Machine-learning estimates, not calculations

{"formula": "P2_1/c zinc diarsenide (100) covered by C2/c Bi2Se3O10(100)", "xc": "estimated r2SCAN+rVV10", "ideal work of separation [J/m²]": 0.5}
{"formula": "I4_1md niobium arsenide (001) covered by I4/m Hf5Te4(100)", "xc": "estimated r2SCAN+rVV10", "ideal work of separation [J/m²]": 2}
{"formula": "Cmcm ScGe(001) on Pm-3n Nb3Te(110)", "xc": "estimated r2SCAN+rVV10", "ideal work of separation [J/m²]": 3.4}
{"formula": "Fm-3m titanium carbide (100) covered by P-3m1 Sb2Te(0001)", "xc": "estimated r2SCAN+rVV10", "ideal work of separation [J/m²]": 0.7}